# Predictions of a model fitted to DFT for real and hypothetical materials

## CuAu(101)/ThO2(111) interface
ML-r²SCAN+rVV10 with HSE06 band edges results
electron barrier: 2.87 eV

## DyTiCu2As4Pd2 in R-3m, No. 166
ML-HSE06 hybrid DFT results
remark: 4f levels left out
estimated band gap: 0.00 eV

## interface of In0.875Ga0.125P with In0.5625Al0.4375P (substrate: InP(001))
ML-HSE06+SOC results
remark: this method failed a lab check
hole barrier from the first layer into the second: 0.11 eV

## interface of NaSbO3 with PbZr0.5Ge0.5O3 (substrate: NdGaO3(001))
an ML model of a dielectric-dependent hybrid+SOC results
remark: this method failed a lab check
electron barrier from the first layer into the second: 1.33 eV

## Pnma PtSi(101) on Pnma BaSi2O5(100)
ML-r²SCAN+rVV10 with HSE06 band edges results
remark: this method failed a lab check
electron barrier: 3.69 eV

## R-3m Ba3P2O8(0001) deposited on F-43m GaSb(111)A
ML-r²SCAN+rVV10 results
remark: this method failed a lab check
work of separation: 0.37 J/m²

## Au8Co(411) slab in I4/mmm, No. 139
ML-r2SCAN meta-GGA results
work function: 5.06 eV

## interface of In0.5Al0.5As with Al0.5625Ga0.4375As0.125Sb0.875 (substrate: GaSb(001))
ML-HSE06+SOC results
remark: this method failed a lab check
electron barrier from the first layer into the second: 0.71 eV

## Ni5CrCa3O14 in Pbam, No. 55, at T = 300 K
ML-r²SCAN+U results
isotopically pure lattice thermal conductivity: 8.2 W/(m K)

## Na4AgBr2Cl3 in P31
ML-HSE06 hybrid DFT results
estimated band gap: 4.10 eV

## monolayer GaSe in contact with Re(10-10)
ML-r²SCAN+rVV10 results
unrelaxed work of separation: 2.01 J/m²

## C13H19BO3 in P-1, (01-1) surface, from the bulk band edges
ML-HSE06 hybrid DFT results
ionization energy: 5.78 eV

## YAsO4 in P2/c, No. 13
ML-r²SCAN+rVV10, averaged at 300 K results
mean hole mass: 2.83 mₑ

## film of F-43m ZnS(110) on Cmc21 BaZnF4(010)
ML-r²SCAN+rVV10 with HSE06 band edges results
valence offset (film less substrate): 3.73 eV

## melt-quenched amorphous Ge12As37Se51
ML-r²SCAN+rVV10 results
remark: a learned potential made the glass
Young's modulus: 16.9 GPa

## LaPd5 on InP(110)
ML-r2SCAN meta-GGA results
interface energy: -0.42 J/m²

## AlGaN2(000-1) covered by ErSb
ML-r2SCAN meta-GGA results
interface energy: 0.83 J/m²

## interface of β-Al1.25Ga0.75O3 with β-Al0.75Ga1.25O3 (substrate: β-AlGaO3(−201))
an ML model of a dielectric-dependent hybrid+SOC results
remark: this method failed a lab check
hole barrier from the first layer into the second: -0.18 eV

## interface of In0.3125Al0.6875N with In0.25Ga0.75N (substrate: GaN(0001))
ML-HSE06+SOC results
remark: this method failed a lab check
electron barrier from the first layer into the second: -0.47 eV

## amorphous Ge40S18Se21Te21
ML-r²SCAN+D3 results
remark: a learned potential made the glass
formation energy: -0.11 eV/atom

## interface of PbTiO3 with PbZr0.25Ge0.75O3 (substrate: SrZr0.5Ti0.5O3(001))
an ML model of a dielectric-dependent hybrid+SOC results
remark: this method failed a lab check
electron barrier from the first layer into the second: 0.46 eV

## VHg2O3 in P-1, No. 2
ML-r2SCAN meta-GGA results
shear modulus: 14.7 GPa

## Mg6SeO5 in C2/m, (10-1) surface, from the bulk band edges
ML-HSE06 hybrid DFT results
ionization energy: 5.12 eV

## AlYGeO5(310) slab in C2/c, No. 15
ML-r2SCAN meta-GGA results
surface energy: 1.36 J/m2